(1 0 0) MgFeO$_{2}$ surface (C2/m), from the bulk band edges by ML-HSE06 -> ionization energy 4.22 eV
C$_{10}$H$_{12}$IN$_{5}$O$_{3}$ (P2$_{1}$) by ML-HSE06 -> estimated band gap 3.85 eV
Au4HfTe4 (I-42m) by ML-r2SCAN -> static dielectric constant 13.2
tetragonal CuPN$_{2}$(101) grown on hexagonal K$_{3}$P(0001) by ML-r2SCAN+rVV10 (remark: this method failed a lab check) -> work of separation 1.62 J/m²
(2 1 0) W$_{3}$Zn surface (Fm$\bar{3}$m) by ML-r2SCAN -> work function 4.43 eV
CdI2-type manganese iodide by ML-r2SCAN+U+rVV10 and HSE06 -> electronic permittivity 4.51
Co$_{3}$PdP$_{4}$ (P$\bar{1}$) by ML-r2SCAN, quasi-harmonic to first order -> mean linear thermal expansion at 300 K by r2SCAN 9.3 10⁻⁶/K
Sc$_{6}$NbN$_{2}$S$_{3}$ (C2/m) by ML-HSE06 -> estimated band gap 0.00 eV
Ba$_{2}$Cd$_{4}$Si$_{9}$Se$_{24}$ (Pnnm) by ML-r2SCAN -> bulk modulus 26.5 GPa
a-Ge-As-Te-Se (31 at.% As, 24 at.% Te and 13 at.% Se, balance Ge) by ML-r2SCAN+rVV10 (remark: a learned potential made the glass) -> formation energy 0.04 eV/atom
SmZrF$_{7}$ (P2$_{1}$) by ML-HSE06 (remark: 4f levels left out) -> estimated band gap 8.62 eV
MgNb$_{2}$S$_{6}$ (P4$_{2}$/mnm) by ML-r2SCANh -> electronic permittivity 12.1
PbSn0.5Ti0.5O3/Ca0.5Pb0.5Hf0.25Ge0.75O3 on PrScO3(001) by an ML model of a dielectric-dependent hybrid + spin-orbit coupling (remark: this method failed a lab check) -> electron barrier from the first layer into the second 0.38 eV
hafnium in aluminum at 500 K by ML-r2SCAN -> free energy of segregation to grain boundaries -0.34 eV
Li$_{3}$NbOS$_{3}$ (Cmc2$_{1}$) by ML-HSE06 -> electronic permittivity 3.84
CuCoO2 (P42/mmc), (001) surface, from the bulk band edges by ML-r2SCAN+U -> ionization energy 5.06 eV
(11$\bar{2}$0) Dy$_{3}$NiGaSe$_{7}$ surface (P6$_{3}$) by ML-r2SCAN (remark: 4f levels left out) -> ionization energy 4.77 eV
amorphous Al$_{2}$O$_{3}$/crystalline Mg$_{3}$MoN$_{4}$ interface, interfacial oxygen 4.5 nm⁻² by ML-r2SCAN (remark: a learned potential made the glass; this method failed a lab check) -> effective work function 4.40 eV
Ba2CaOsO6 (P-3) by ML-r2SCAN -> bulk modulus 117 GPa
CoPt$_{6}$Zn (P4/mmm) by ML-r2SCAN -> formation energy -0.25 eV per atom
Fe$_{2}$AlSi$_{2}$ (P$\bar{3}$m1), Al–Fe antisite pair, charge: 0 by ML-r2SCAN -> energy to exchange two nearby atoms 1.71 eV
amorphous Al$_{2}$O$_{3}$/Ta$_{3}$Sr interface by ML-r2SCAN (remark: a learned potential made the glass; this method failed a lab check) -> effective work function 3.26 eV
tin(II) phosphite (SnHPO$_{3}$) (P2$_{1}$/c), interstitial H by ML-r2SCAN with HSE06 band edges (remark: further charges may be stable) -> transition level above valence band (+1/0) 2.18 eV
amorphous Sc1O0.91N0.39 on GaN by ML-r2SCAN with hybrid band edges (remark: a learned potential made the glass; this method failed a lab check) -> electron barrier 1.03 eV
LaIr$_{2}$/β-Ga$_{2}$O$_{3}$(001) stack by ML-r2SCAN with HSE06 band edges (remark: this method failed a lab check) -> electron barrier 0.21 eV
amorphous niobium silicon tellurium oxide (Nb$_{0.45}$Si$_{0.35}$Te$_{0.2}$O$_{2.225}$) by ML-r2SCAN+rVV10 (remark: a learned potential made the glass) -> Young's modulus 60 GPa
NdCo3Ga2 (#191) by ML-r2SCAN -> phonon-limited resistivity at 300 K 41.2 μΩ cm
Pt(001) on top of Mo-terminated MoB$_{2}$(0001) by ML-r2SCAN+rVV10 (remark: this method failed a lab check) -> work of separation 5.76 J/m²
CsCdAsO$_{4}$ (P6$_{3}$) by ML-r2SCAN -> bulk modulus 35.3 GPa
C$_{11}$H$_{12}$F$_{2}$O$_{4}$S (P$\bar{1}$) by ML-r2SCAN+rVV10 -> electron effective mass 6.7 electron masses
Fe$_{3}$Ir$_{8}$Ge (P$\bar{6}$2m) by ML-r2SCAN -> plasma frequency 2.67 eV
Rb6La3Cd2Hg7 (P4/mmm) by ML-r2SCAN -> shear modulus 8.8 GPa